Estimated by a model fitted to DFT

With surrogate r²SCAN+rVV10, we obtain for a film of Au(001) on SnO2(101) (remark: this method failed a lab check: a work of adhesion's change between two substrates) an interface separation energy of 1.14 J/m^2. Calculations on pyrite-type PtAs2(110) grown on orthorhombic BaZnF4(010) with surrogate r²SCAN+rVV10 yield a work of separation per unit area of 0.46 J/m^2. Calculations on 3C-Ag(111) grown on tetragonal Ni3P(110) with surrogate r²SCAN+rVV10 yield a work of separation per unit area of 2.09 J/m^2. With surrogate r²SCAN+rVV10, we obtain for Pm-3m RbGeI3(110) on Fm-3m RbF(100) a work of separation per unit area of 0.13 J/m^2. With surrogate r²SCAN+rVV10, we obtain for Fm-3m Ni(111) on P63/mmc Nb4AlC3(0001) a work of separation per unit area of 5.09 J/m^2. With surrogate r²SCAN+rVV10, we obtain for cubic TbHg(111) grown on β-DyH2(110) a work of separation per unit area of 1.59 J/m^2. With surrogate r²SCAN+rVV10, we obtain for P63/mmc NbSe2(0001) on P42/mnm GeO2(101) (remark: this method failed a lab check: work of separation) a work of separation per unit area of 0.29 J/m^2. With surrogate r²SCAN+rVV10, we obtain for orthorhombic Pb3O4(100) grown on orthorhombic inverse perovskite Sr3SiO(100) a work of separation per unit area of 1.77 J/m^2. Calculations on cubic NbC(100) grown on face-centered cubic Au(100) with surrogate r²SCAN+rVV10 yield a work of separation per unit area of 1.98 J/m^2. With surrogate r²SCAN+rVV10, we obtain for CsCl-type HoRh(110) grown on hexagonal CaIn2P2(10-10) (remark: this method failed a lab check: work of separation) a work of separation per unit area of 1.54 J/m^2. Calculations on Fm-3m CoSi2(110) on Pnnm Pd2B(010) with surrogate r²SCAN+rVV10 yield a work of separation per unit area of 2.93 J/m^2. Calculations on C11b TaNi2(001) grown on cubic YP(100) with surrogate r²SCAN+rVV10 yield a work of separation per unit area of 2.47 J/m^2. Calculations on Im-3m Mo(100) on R-3m B6As(10-11) with surrogate r²SCAN+rVV10 (remark: this method failed a lab check: work of separation) yield a work of separation per unit area of 3.96 J/m^2. Calculations on I4/m Nb5Se4(110) on Pm-3m TaIr3(100) with surrogate r²SCAN+rVV10 yield a work of separation per unit area of 2.69 J/m^2. Calculations on fcc Cu(111) grown on CsCl-type TiTc(110) with surrogate r²SCAN+rVV10 yield a work of separation per unit area of 3.95 J/m^2. Calculations on body-centered cubic Li(110) grown on rhombohedral LiNbO3(11-20) with surrogate r²SCAN+rVV10 (remark: this method failed a lab check: work of separation) yield a work of separation per unit area of 1.69 J/m^2.